Machine-learning estimates for materials that may not exist (not first-principles results).

Calculations on CuGa2O4H in P21/c, no. 14 with ML-r²SCAN+D4 yield a mass per unit volume of 5.77 g/cm3.
With ML-r²SCAN+rVV10, we obtain for Ti4H10Br4O2 in P-1 a mass per unit volume of 3.20 g/cm3.